ML estimates (not calculations):

We ran ML-r²SCAN+rVV10 on trigonal rubidium zirconium indium selenide Rb7Zr7In4Se15 in #164 and found that its predicted band gap is 0.0 eV.
When monoclinic strontium antimonide SrSb2 in #14 is calculated with ML-DFT-r2SCAN, the hole mass is 0.5 m_e.
When a (100)-oriented monoclinic intermetallic HfSc5Fe2Au10 surface in #6 is calculated with ML-RPBE, the adsorption energy of H by RPBE is -0.2 eV.
We ran ML-HSE06 + SOC on an Al0.0625Ga0.9375As0.5Sb0.5/Zn0.4375Mg0.5625S heterostructure, (001) orientation, at the in-plane lattice constant of GaAs0.75Sb0.25 (remark: this method failed a lab check) and found that its hole barrier from the first layer into the second is 2.4 eV.
We ran ML-DFT-r2SCAN on a (110)-oriented tetragonal ordered CaGe0.5Si0.5N2 surface in #82 and found that its ionization energy is 4.3 eV.
We ran ML-DFT-HSE06 on a S antisite on the Sn site in monoclinic calcium tin sulfide Ca4SnS5 in #12 (remark: further charges may be stable) and found that its transition level above valence band (0/-1) is 0.9 eV.
We ran ML-DFT-HSE06 on tetragonal Ba4Na2Co2Sb2N3 in #129 and found that its predicted band gap is 0.0 eV.
When AlSiCaOxNy glass (Al:Si:Ca = 44:38:18, O:N = 77:23) is calculated with ML-r²SCAN+rVV10 (remark: a learned potential made the glass), the Young's modulus is 120 GPa.
We ran ML-DFT-r2SCAN on monoclinic CsTeP2 in #14 and found that its bulk modulus is 15 GPa.
We ran ML-r²SCAN+rVV10 with HSE06 band edges on I222 Ag2BaSnSe4(010) on P-3m1 Ge2Sb2Te5(0001) and found that its valence offset (film less substrate) is -0.2 eV.
When rhombohedral intermetallic YCoMn2Ga4 in #166 is calculated with ML-DFT-r2SCAN, the formation energy is -0.4 eV per atom.
When a (116)-oriented tetragonal hafnium copper germanide HfCu2Ge2 surface in #139 is calculated with ML-DFT-r2SCAN, the work function is 4.4 eV.
We ran ML-r²SCAN with HSE06's shift on Ga0.29Ge0.19Si0.33Sb0.19 glass (remark: a learned potential made the glass; this method failed a lab check) and found that its predicted Tauc gap is 0.7 eV.
We ran ML-DFT-r2SCAN on the VIr3/CdSe(000-1) interface and found that its interface energy is 1.4 J/m².
We ran ML-DFT-r2SCAN on amorphous Ni82B18 (remark: a learned potential made the glass; the modulus is about 15% above a fully relaxed glass's) and found that its Young's modulus is 129 GPa.
We ran ML-DFT-r2SCAN on triclinic sodium tricyanomethanide (NaC4N3) in #2 and found that its hole mass is 9 m_e.
When monolayer PdSe2 on Zn(0001) is calculated with ML-r²SCAN+rVV10, the unrelaxed work of separation is 0.5 J/m².
We ran ML-r²SCAN+rVV10 with HSE06 band edges on the ZnF2(110)–Ti(0001) interface and found that its electron barrier is 1.1 eV.
We ran ML-DFT-r2SCAN on monoclinic Al7Ag4RhSe6S8 in #15 and found that its static dielectric constant is 9.
We ran ML-DD-RSH-CAM on Co on the Ge site in tetragonal Ag2CdGeSe4 in #121 (remark: further charges may be stable) and found that its transition level above valence band (0/-1) is 0.2 eV.
We ran ML-r²SCAN+rVV10 on a (001)-oriented tetragonal In12Sn3TeSe8S3 surface in #119 and found that its surface energy is 0.4 J/m².
When I-42d CaGeN2(110) on P42/mbc SeO2(100) is calculated with ML-r²SCAN+rVV10 with HSE06 band edges, the valence offset (film less substrate) is 2.3 eV.
We ran ML-r²SCAN with HSE06 band edges on Ga on the Cd site in wurtz-stannite Cu2CdSiS4 (remark: further charges may be stable) and found that its transition level above valence band (0/-1) is 1.7 eV.
We ran ML-DFT-r2SCAN on ThBrF3 in Pnma and found that its electron effective mass is 18 electron masses.
We ran ML-r²SCAN+rVV10 on In0.65Zn0.27Sn0.08O1.41 glass (remark: a learned potential made the glass) and found that its density is 6.6 g/cm³.
We ran an ML model of a learned potential on a-Si$_{17}$As$_{64}$Sb$_{19}$ and found that its density is 4.7 g/cm³.
When crystalline RhMo on amorphous Al2O3 with 2 O/nm² between them is calculated with ML-DFT-r2SCAN (remark: a learned potential made the glass; this method failed a lab check), the effective work function is 4.7 eV.
When orthorhombic scandium chromium sulfide Sc6CrS5 in #71 is calculated with ML-DFT-r2SCAN, the phonon-limited resistivity at 300 K is 73 μΩ cm.
We ran ML-DFT-HSE06 on melt-quenched amorphous 75.3SiO$_{2}$-17.6Al$_{2}$O$_{3}$-7.1TiO$_{2}$ (mol%) (remark: a learned potential made the glass) and found that its predicted gap with tail states is 4.7 eV.
When cubic intermetallic La4Pd3 in #220 is calculated with ML-DFT-r2SCAN, the shear modulus is 12 GPa.
When Si0.43Ta0.32Zr0.25O2.16 glass is calculated with ML-r²SCAN+rVV10 (remark: a learned potential made the glass), the density is 4.7 g/cm³.
When trigonal ordered GaSb0.875P0.125 in #156 is calculated with ML-r²SCAN+rVV10, the shear modulus is 35 GPa.